Machine-learning estimates, not calculations

Cu (110) with a Cd (101̄0) overlayer
functional: estimated r2SCAN+rVV10
work of interfacial separation: 2.4 J/m2

YB₁₂ (110) with a Ti₂O (0001) overlayer
functional: estimated r2SCAN+rVV10
work of interfacial separation: 6.1 J/m2

CaF₂ (110) with a Pd (100) overlayer
functional: estimated r2SCAN+rVV10
remark: this method failed a lab check: work of separation
work of interfacial separation: 0.6 J/m2

NbPd₃ (112) with a Mo₅Ge₃ (101) overlayer
functional: estimated r2SCAN+rVV10
work of interfacial separation: 3.9 J/m2

LiGa (110) with an YH₂ (111) overlayer
functional: estimated r2SCAN+rVV10
work of interfacial separation: 1.3 J/m2

KTaO₃ (110) with a Ti₃InN (100) overlayer
functional: estimated r2SCAN+rVV10
remark: this method failed a lab check: work of separation
work of interfacial separation: 1.8 J/m2

CuSe₂ (010) with a ZrB₂ (112̄0) overlayer
functional: estimated r2SCAN+rVV10
work of interfacial separation: 2 J/m2

Ca₃WO₆ (010) with a Fe (110) overlayer
functional: estimated r2SCAN+rVV10
remark: this method failed a lab check: work of separation
work of interfacial separation: 1.8 J/m2

6H SiC (0001)B with a Mg (101̄0) overlayer
functional: estimated r2SCAN+rVV10
remark: this method failed a lab check: work of separation
work of interfacial separation: 3 J/m2

C-type Pr₂O₃ (110) with a Ge (110) overlayer
functional: estimated r2SCAN+rVV10
work of interfacial separation: 1.5 J/m2

P6/mmm YCu5(0001) on Pmmn Cu3Al(100)
functional: estimated r2SCAN+rVV10
work of interfacial separation: 3.3 J/m2

Pm-3m ScRh3(110) on Im-3m W(110)
functional: estimated r2SCAN+rVV10
work of interfacial separation: 5.4 J/m2

Ti (101̄1) with a LaNi₂ (110) overlayer
functional: estimated r2SCAN+rVV10
work of interfacial separation: 3.6 J/m2

TaP (001) with a TaS₃ (102̄) overlayer
functional: estimated r2SCAN+rVV10
work of interfacial separation: 2.9 J/m2

Pr₂O₂S (0001) with a TaNi₂ (110) overlayer
functional: estimated r2SCAN+rVV10
remark: this method failed a lab check: work of separation
work of interfacial separation: 1.8 J/m2

P6/mmm ZrB2(10-11) on P6/mmm HfB2(0001)
functional: estimated r2SCAN+rVV10
work of interfacial separation: 4.7 J/m2

CaMg₂Bi₂ (0001) with an Yb (111) overlayer
functional: estimated r2SCAN+rVV10
remark: this method failed a lab check: work of separation
work of interfacial separation: 1.2 J/m2

NbRh₃ (111) with an Ir₂Si (001) overlayer
functional: estimated r2SCAN+rVV10
work of interfacial separation: 4.4 J/m2

RbTbSe₂ (101̄4) with a HfMo₂ (110) overlayer
functional: estimated r2SCAN+rVV10
remark: this method failed a lab check: work of separation
work of interfacial separation: 1.6 J/m2

hexagonal Co (101̄0) with a ScPd₃ (110) overlayer
functional: estimated r2SCAN+rVV10
work of interfacial separation: 3.6 J/m2

Pm-3m ScAl3(110) on Cmc21 Ge2ON2(100)
functional: estimated r2SCAN+rVV10
remark: this method failed a lab check: work of separation
work of interfacial separation: 3.3 J/m2

tetragonal MoO₂ (101) with a bcc W (110) overlayer
functional: estimated r2SCAN+rVV10
work of interfacial separation: 3.4 J/m2

TbAs (100) with a Pt₂Si (112) overlayer
functional: estimated r2SCAN+rVV10
work of interfacial separation: 1.8 J/m2

F-43m AlAs(100) on I-42d ZnGeAs2(100)
functional: estimated r2SCAN+rVV10
work of interfacial separation: 2.6 J/m2

Fm-3m NdS(100) on I4/mcm RbN3(001)
functional: estimated r2SCAN+rVV10
remark: this method failed a lab check: work of separation
work of interfacial separation: 0.7 J/m2

K₂PdCl₆ (111) with a SmSI (0001) overlayer
functional: estimated r2SCAN+rVV10
work of interfacial separation: 0.2 J/m2

P21/m TaSe3(001) on Pnma MoGe2(001)
functional: estimated r2SCAN+rVV10
work of interfacial separation: 1.7 J/m2

Ti₂GaC (0001) with a Zr₃O (101̄1) overlayer
functional: estimated r2SCAN+rVV10
work of interfacial separation: 3 J/m2

Pm-3m PrCd(100) on P-3m1 Ho2O2Se(01-11)
functional: estimated r2SCAN+rVV10
remark: this method failed a lab check: work of separation
work of interfacial separation: 1.8 J/m2

P63/mmc Os(0001) on Pm-3m HfRu(110)
functional: estimated r2SCAN+rVV10
work of interfacial separation: 5 J/m2

Co-terminated CoSi (111) (FeSi type) with a TiN (001) overlayer
functional: estimated r2SCAN+rVV10
remark: this method has passed no lab check, and failed one on pairs that react
work of separation (WoS): 1.9 J/m2

monoclinic MoO₂ (101̄) with a LaZn₅ (0001) overlayer
functional: estimated r2SCAN+rVV10
work of interfacial separation: 2 J/m2